## NiAu2Pb6 (P-62m, No. 189), (11-21) facet
ML-RPBE results
RPBE ΔE_ads(*H): 0.20 eV

## PtGeTe (Pca21, No. 29), (1 0 0) facet
an ML model of the study of adsorption in HSE06+D4 (starting from r2SCAN+rVV10's structures) results
O* adsorption energy ΔE_ads (hybrid DFT, HSE06+D4): 1.23 eV

## Re2ZnC (P63/mmc, No. 194), (0001) facet
an ML model of the study of adsorption in HSE06+D4 (starting from r2SCAN's structures) results
H* adsorption energy ΔE_ads (hybrid DFT, HSE06+D4): -0.88 eV

## Cu2GeTeSe2 (Imm2), (101) surface
ML-RPBE results
RPBE ΔE_ads(*O): 1.43 eV

## NbCo2Si4 (Immm), (112) surface
ML-RPBE results
ΔE_ads(OH) at the RPBE level: -0.76 eV

## Ta3NbGa2C (Fd-3m), (111) surface
an ML model of the study of adsorption in HSE06 (starting from r2SCAN's structures) results
F adsorption energy (HSE06): -2.46 eV

## MnRh3Al4 (P4/mmm), (104) surface
ML-RPBE results
RPBE ΔE_ads(*H): -0.41 eV

## LaGe (Pnma), (011) surface
ML-RPBE results
RPBE ΔE_ads(*S): -2.52 eV